Surrogate-model predictions

At the surrogate r2SCAN+rVV10 level, a Mg (0001)/anti-anatase-type Mo2N (001) stack (remark: this method has passed no lab check, and failed one on pairs that react) shows an interfacial work of separation of 2.4 J m⁻².

According to surrogate r2SCAN+rVV10, NbPd3 (001) [I4/mmm] on RbMnF3 (100) [Pm-3m] (remark: this method failed a lab check: work of separation) has an interfacial work of separation of 1.6 J m⁻².

At the surrogate r2SCAN+rVV10 level, BaAl2O4 (0001) [P6322] on Mg4Nb2O9 (0001) [P-3c1] shows an interfacial work of separation of 3 J m⁻².

According to surrogate r2SCAN+rVV10, an Y (0001)/N-terminated TaN (11−21) (ε-TaN type) stack (remark: this method has passed no lab check, and failed one on pairs that react) has an interfacial work of separation of 3.8 J m⁻².

According to surrogate r2SCAN+rVV10, HfW2 (111) [Fd-3m] on Mo (110) [Im-3m] has an interfacial work of separation of 6.2 J m⁻².

At the surrogate r2SCAN+rVV10 level, TiSi2 (010) [Fddd] on SnSe (010) [Cmcm] (remark: this method failed a lab check: work of separation) shows an interfacial work of separation of 1 J m⁻².

According to surrogate r2SCAN+rVV10, Fm-3m Co(110) on F-43m ScPtSb(110) (remark: this method failed a lab check: work of separation) has an interfacial work of separation of 2.9 J m⁻².

At the surrogate r2SCAN+rVV10 level, Fm-3m SrS(100) on F-43m SiC(110) shows an interfacial work of separation of 0.7 J m⁻².

According to surrogate r2SCAN+rVV10, P63mc MoN(11-20) on Pnnm OsP2(001) (remark: this method failed a lab check: work of separation) has an interfacial work of separation of 3.7 J m⁻².

According to surrogate r2SCAN+rVV10, Ca (100) [Fm-3m] on Ru4Si3 (001) [Pnma] has an interfacial work of separation of 2.7 J m⁻².

According to surrogate r2SCAN+rVV10, TiSi (210) [Pnma] on RbTbS2 (0001) [R-3m] (remark: this method failed a lab check: work of separation) has an interfacial work of separation of 0.3 J m⁻².

At the surrogate r2SCAN+rVV10 level, Pm-3m Ti3AlC(110) on Fm-3m Pd(111) shows an interfacial work of separation of 5.4 J m⁻².

According to surrogate r2SCAN+rVV10, HfW2 (100) [Fd-3m] on Sr4As2O (001) [I4/mmm] (remark: this method failed a lab check: work of separation) has an interfacial work of separation of 1.9 J m⁻².

According to surrogate r2SCAN+rVV10, Pm-3m SmRh(111) on Fm-3m PbSe(100) (remark: this method failed a lab check: work of separation) has an interfacial work of separation of 1.8 J m⁻².

According to surrogate r2SCAN+rVV10, I4/mmm MoSi2(001) on Pnma TiSi(210) has an interfacial work of separation of 2.6 J m⁻².

According to surrogate r2SCAN+rVV10, Os (0001) [P63/mmc] on Ac (111) [Fm-3m] has an interfacial work of separation of 3.4 J m⁻².